Surrogate-model predictions

We ran surrogate HSE06 on substitutional W on the Ga site adjacent to substitutional B on the Ga site in zinc-blende GaAs and found that its binding energy of the neutral pair is 0.06 eV.
We ran surrogate HSE06 on a La atom occupying a Mo site paired with a P_S substitution in 2H-MoS2 [P63/mmc] and found that its binding energy (positive if they attract) (between neutral defects) is 1.1 eV.
We ran ML-estimated HSE06 on Ga on Si's site next to Ti on Si's site in β-Si3N4 and found that its binding energy with pair and constituents neutral is 0.04 eV.
We ran surrogate HSE06 on the 1NN complex of a single Cd atom replacing La with a single H interstitial in hexagonal La2O3 [P-3m1] and found that its binding energy (positive if they attract) (Fermi level at the conduction band's bottom) is -0.08 eV.
When Ga on Zn's site next to interstitial O in wurtzite ZnO is calculated with ML-estimated HSE06, the charge-conserving binding energy for Ga_Zn(+1) + O_i(0) → Ga_Zn–O_i(+1) is -0.05 eV.
We ran surrogate HSE06 on the first-neighbour pair formed by the Fe-on-Si substitution and substitutional In on the Si site in diamond cubic Si [Fd-3m] and found that its binding energy associated with Fe_Si(+1) + In_Si(0) → Fe_Si–In_Si(+1) is 0.92 eV.
We ran ML-estimated HSE06 on the nearest-neighbour configuration of the Be_i defect and Sr occupying one Zn site in zinc-blende ZnSe [F-43m] and found that its complex binding energy, Sr_Zn(0) + Be_i(0) → Sr_Zn–Be_i(0) is 0.18 eV.
We ran ML-HSE06 on the Hf_Ga-Sc_Ga pair in wurtzite GaN and found that its binding energy, neutral complex from neutral partners is 0.1 eV.
We ran ML-predicted HSE06 on Ti substituting for Ge in the first coordination shell of substitutional Si on the Ge site in tetragonal GeO2 and found that its binding energy with pair and constituents neutral is 0.03 eV.
We ran ML-HSE06 on Mg on Zr's site next to a vacancy of Zr in monoclinic ZrO2 and found that its energy gain upon Mg_Zr(-2) + v_Zr(-2) → Mg_Zr–v_Zr(-4) is 0.16 eV.
We ran estimated HSE06 on the Cu interstitial as a nearest neighbour of a single As atom replacing Zr in zircon (ZrSiO4) and found that its binding energy, neutral complex from neutral partners is 3.75 eV.
When a single Be atom replacing In next to Ag on the In sublattice in InGaZnO4 [P2/m] (an ordered alloy) is calculated with surrogate HSE06, the binding energy for E_F pinned at the conduction band's bottom is -0.52 eV.
We ran ML-HSE06 on a silicon atom occupying a nitrogen site beside substitutional indium on the aluminum sublattice in wurtzite AlN and found that its defect-pair binding energy for In_Al(0) + Si_N(+1) → In_Al–Si_N(+1) is 0.23 eV.
We ran ML-HSE06 on the Li_i-N_i pair in CuAu-I ordered InGaAs2 (an ordered alloy) and found that its E_B (neutral) is 0.96 eV.
When S at a site normally held by O adjacent to the Sc_Hf substitutional defect in polar orthorhombic HfO2 [Pca21] is calculated with ML-estimated HSE06, the Fermi-level-dependent binding energy at the host's own trapped hole's level is 1.64 eV.
We ran surrogate HSE06 on a complex of substitutional Be on the Si sublattice and a V_Si vacancy in hafnon, HfSiO4 and found that its charge-conserving binding energy for Be_Si(+2) + v_Si(0) → Be_Si–v_Si(+2) is 1.24 eV.
When a nearest-neighbor pair of a C_i interstitial and a F atom occupying an O site in theta-Al2O3 is calculated with surrogate HSE06, the binding energy for all-neutral constituents is 2.89 eV.
When a complex of Au at a Si site and Mg replacing a Si atom in 4H-SiC is calculated with surrogate HSE06, the binding energy for Au_Si(0) + Mg_Si(0) → Au_Si–Mg_Si(0) is 0.53 eV.
We ran ML-HSE06 on the C_O substitutional defect directly beside one Ag atom in place of a host Ti atom in anatase TiO2 [I41/amd] and found that its reaction energy gain for Ag_Ti(-3) + C_O(+2) → Ag_Ti–C_O(-1) is 1.42 eV.
We ran estimated HSE06 on the Cd-on-Si substitution in the first coordination shell of Sr on the Si sublattice in low quartz (SiO2) and found that its association energy for Cd_Si(-2) + Sr_Si(-1) → Cd_Si–Sr_Si(-3) is -0.54 eV.
When substitutional Lu on the Mg site immediately neighbouring the Ti-on-Mg substitution in rock-salt MgO is calculated with ML-HSE06, the charge-conserving binding energy for Lu_Mg(0) + Ti_Mg(0) + e⁻ → Lu_Mg–Ti_Mg(-1) is 0.59 eV.
When a complex of a single Br atom replacing Te and substitutional P on the Te site at nearest-neighbour separation in cubic CdTe is calculated with ML-predicted HSE06, the stabilization energy of the pair in Br_Te(+1) + P_Te(-1) → Br_Te–P_Te(0) is 0.38 eV.
When a nearest-neighbor pair of interstitial lithium and bismuth at a germanium site in germanium is calculated with surrogate HSE06, the fixed-charge binding energy for Bi_Ge(+1) + Li_i(+1) + 2 e⁻ → Bi_Ge–Li_i(0) is 0.06 eV.
We ran ML-estimated HSE06 on one Be atom in place of a host Y atom in the first coordination shell of Na substituting for Y in bixbyite Y2O3 and found that its binding energy (positive if they attract) (between neutral defects) is 1.5 eV.
We ran ML-HSE06 on a nearest-neighbor pair of Te in place of one As atom and Na substituting for Al in zinc-blende AlAs and found that its binding energy when E_F lies at the conduction band's bottom is 1.03 eV.
We ran estimated HSE06 on one Li atom in an interstitial position as a nearest neighbour of an extra Mn atom between lattice sites in cubic BN and found that its binding energy in the neutral charge state is 2.33 eV.
We ran estimated HSE06 on the H_Si-C_i pair in zinc-blende SiGe (an ordered alloy) and found that its pair binding energy at total charge 0 is 2.85 eV.
We ran ML-estimated HSE06 on In on C's site next to interstitial H in C [Fd-3m] and found that its binding energy (attraction positive) for In_C(0) + H_i(+1) → In_C–H_i(+1) is 1.98 eV.
When a complex of one Cl atom in an interstitial position and Na occupying one Ga site at nearest-neighbour separation in beta-Ga2O3 [C2/m] is calculated with ML-estimated HSE06, the energy lowering upon pairing, Na_Ga(-1) + Cl_i(+1) → Na_Ga–Cl_i(0) is 1.38 eV.
We ran estimated HSE06 on substitutional Cl on the S site and a single Zr atom replacing Zn side by side in zinc-blende ZnS and found that its Fermi-level-dependent binding energy at mid-gap is -0.83 eV.
When the nearest-neighbour configuration of Na substituting for Sn and Zn at a site normally held by Sn in rutile SnO2 [P42/mnm] is calculated with estimated HSE06, the pair binding energy at total charge -2 is 1.04 eV.
When substitutional Te on the As site in the first coordination shell of an interstitial K atom in cubic BAs [F-43m] is calculated with estimated HSE06, the charge-conserving binding energy for Te_As(+1) + K_i(+1) → Te_As–K_i(+2) is -0.52 eV.